Formula & Space group & Method & Tensile modulus [GPa] \\
\hline
Na3YbYV3O12 & Ia-3 & ML-r2SCAN meta-GGA & 97 \\
Pd4AuAl3 & P4/mmm, tetragonal & ML-r2SCAN meta-GGA & 133 \\
PdCuTe3 & R-3m, rhombohedral & ML-r2SCAN+rVV10 & 62 \\
Ba2CeNbO6 & C2/m, monoclinic & ML-r2SCAN+U & 120 \\
ThReCu2 & P4/mmm & ML-GGA-PBEsol & 115 \\
Rb4CrO5 & P-1 & ML-r2SCAN+rVV10 & 31.9 \\
ZrTa2Ga6Pd6 & Pmm2, orthorhombic & ML-r2SCAN+rVV10 & 165 \\
Sc6Pd2Cd & Immm, orthorhombic & ML-r2SCAN meta-GGA & 74 \\